# Output of a DFT surrogate for possibly hypothetical materials (not calculations)

Q: What does ML-DFT-PBEsol give for Al2Mn5Si3 (space group P4/nmm)?
A: The electron-phonon resistivity at 300 K is 66 μΩ cm.

Task: estimate the ML-DFT-r2SCAN result for Zr5CoSb2 (space group Cmcm).
Answer: electron-phonon resistivity at 300 K 98 μΩ cm

Q: What does ML-DFT-PBEsol give for Co2Nb5 (space group R-3m)?
A: The electron-phonon resistivity at 300 K is 61 μΩ cm.

Task: estimate the ML-DFT-r2SCAN result for Hf5Ti5Sn6N2 (space group Imm2).
Answer: electron-phonon resistivity at 300 K 110 μΩ cm

Task: estimate the ML-PBEsol + SOC result for AlGaYLa (space group Amm2).
Answer: electron-phonon resistivity at 300 K 88 μΩ cm

Task: estimate the ML-PBEsol + SOC result for Mo6Co3Ti9Hf2 (space group R3).
Answer: electron-phonon resistivity at 300 K 99 μΩ cm

Q: What does ML-DFT-r2SCAN give for CuTiSi (space group Pnma)?
A: The electron-phonon resistivity at 300 K is 44.7 μΩ cm.

Task: estimate the ML-DFT-r2SCAN result for Ti3N (space group P42/mnm).
Answer: electron-phonon resistivity at 300 K 56 μΩ cm